Compound & Symmetry & Method & Formation energy per atom [eV atom⁻¹] \\
\hline
BaCd7O8 & Cm & ML-HSE06 & -1.21 \\